Read every value below as a machine-learned estimate of what the stated method would give, not as a calculation or measurement. Some random noise has been added.

System: Bi(0001) on WO$_{3}$(001) (monoclinic tungsten trioxide type) with 6.5 atoms of oxygen per square nanometre trapped beneath the film (remark: this method failed a lab check: a work of adhesion's change between two substrates); functional: ML-estimated r²SCAN+rVV10; relaxed film-substrate work of separation: about 0.3 J/m2.
The ML-estimated r²SCAN relaxed separation work (lower of the values for leaving the impurity on the film or on the substrate) for the Mo(110)/Hf-terminated SrHfO$_{3}$(101) (orthorhombic perovskite type) interface with a sheet density of 3.0e14 hydrogen atoms per cm² (remark: not checked against measurements) is about 1.1 J/m2.
This section concerns PdCoO$_{2}$(01$\bar{1}$2) (delafossite type) coated with Pd(001), with 5.8 atoms/nm² of sulfur at the boundary (remark: this method has passed no lab check, and failed one on pairs that react), whose relaxed work of separation (impurity left on the energetically preferred surface) in ML-estimated r²SCAN+rVV10 is about 1.1 J/m2.
For reference, the ML-estimated r²SCAN relaxed separation work for Tl(0001) on OsB$_{2}$(110) (ruthenium diboride type) with 1.3e15 sulfur atoms per square centimetre trapped beneath the film (remark: not checked against measurements) is 0.8 J/m2.
Using ML-estimated r²SCAN, we find that the interfacial work of separation (both surfaces relaxed, impurity retained by the one that binds it more strongly) for the interface between TiAl(101) and Hf-terminated SrHfO$_{3}$(101) (orthorhombic perovskite type) containing sulfur at a dose of 6.0e14 cm^-2 (remark: not checked against measurements) is 0.5 J/m2.
For the Pd(001)/ZrO$_{2}$($\bar{1}$11) (baddeleyite structure) stack with chlorine at a dose of 7.9e14 cm^-2 between the layers (remark: this method failed a lab check: a work of adhesion's change between two substrates), we find the ML-estimated r²SCAN+rVV10 interfacial work of separation (both surfaces relaxed, impurity retained by the one that binds it more strongly) to be 0.3 J/m2.
With the ML-estimated r²SCAN functional, the relaxed interfacial work of separation for the TiN(001)/Si$_{2}$N$_{2}$O(110) (sinoite type) boundary decorated with 11.9 atoms of manganese per square nanometre (remark: not checked against measurements) works out to 2.52 J/m2.
The ML-estimated r²SCAN separation energy per unit area (after relaxation, impurity kept on the side that minimizes the energy) for Ni(001)/SrO-terminated SrTiO$_{3}$(001) (cubic perovskite type) with an amount of boron equivalent to 0.54 ML between film and substrate (remark: not checked against measurements) is 2.14 J/m2.
The predicted relaxed interfacial work of separation for an interface holding chlorine at 3.5 atoms per nm² between Ag(111) and B-terminated TaB$_{2}$(0001) (aluminium diboride type) (remark: this method has passed no lab check, and failed one on pairs that react), using ML-estimated r²SCAN+rVV10, is about 0.97 J/m2.
Note on Sn(100) on CoSi$_{2}$(111) (fluorite type) with 9.0e14 atoms/cm² of fluorine trapped beneath the film (remark: not checked against measurements): relaxed separation energy per unit area with ML-estimated r²SCAN is about 0.1 J/m2.
Here the relaxed separation work for V(110) bonded to NiSi$_{2}$(110) (fluorite type) with chlorine impurities at 1.2e15 cm⁻² in between (remark: this method has passed no lab check, and failed one on pairs that react) is given by ML-estimated r²SCAN+rVV10 as 0.69 J/m2.
Checked the ML-estimated r²SCAN+rVV10 separation energy per unit area (after relaxation, impurity kept on the side that minimizes the energy) for Ta$_{2}$C(0001) (anti-CdI2 type) covered first with 2.8 atoms/nm² of oxygen and then with Al$_{3}$Sc(111) (remark: this method has passed no lab check, and failed one on pairs that react) and got 3.3 J/m2.
For the work of separation of the Os(0001)-on-Ta$_{2}$C(01$\bar{1}$2) (anti-CdI2 type) interface carrying 5.5 hydrogen atoms per square nanometre (remark: not checked against measurements), ML-estimated r²SCAN yields about 2.9 J/m2.
[ML-estimated r²SCAN+rVV10] The relaxed adhesion energy (work per area to split the interface, minimized over which surface keeps the impurity) for Cr(110) on Si$_{2}$N$_{2}$O(110) (sinoite type) with 2.0 atoms/nm² of nitrogen trapped beneath the film (remark: this method failed its lab check) is 2.1 J/m2.
The ML-estimated r²SCAN+rVV10 functional places the relaxed separation energy per unit area for Ni(001) in contact with MgGa$_{2}$O$_{4}$(001) (spinel type) across an interface containing an amount of boron equivalent to 0.60 ML (remark: this method failed a lab check: a work of adhesion's change between two substrates) at 1.9 J/m2.
ML-estimated r²SCAN | Ru(0001) on ZrC(110) (rock salt type) with phosphorus at a coverage of 0.50 ML trapped beneath the film (remark: not checked against measurements) | relaxed adhesion energy (work per area to split the interface, minimized over which surface keeps the impurity) | 2.62 J/m2
